Output of a DFT surrogate for known or invented materials (not first-principles results)

* triclinic Sc₄NiPdRu₆ (space group P1, #1): ML-r2SCAN interband ε2 (1.25 eV) 52.4
* monoclinic RhBiSb₂ (space group C2/m, #12): ML-r²SCAN+rVV10 longitudinal sound speed 3.62 km/s